Estimates from a network trained on simulations for real and hypothetical materials.

Crystal & Symmetry & Case & Functional & Remark & Result \\
\hline
MoNi3 on ZnTe(110) & - & - & ML-r2SCAN with HSE06 band edges & this method failed a lab check & Ec − EF at the interface 1.03 eV \\
InZr2Te4 & P2/m & (001) facet & ML-r2SCAN meta-GGA & - & Ead of H using r²SCAN 0.87 eV \\
Sr2Ca4S3Br15 & Cm & - & ML-r2SCAN+U+rVV10 & - & predicted band-gap energy 0.78 eV \\
film of P63/mmc CuScO2(10-10) on Fm-3m BaO(100) & - & - & ML-r2SCAN+rVV10 & this method failed a lab check & W_sep 0.72 J/m² \\